Crystal, Space group, Functional, E_form [eV atom⁻¹]
Pt32Ge31, P-43m, ML-r²SCAN+rVV10, -0.37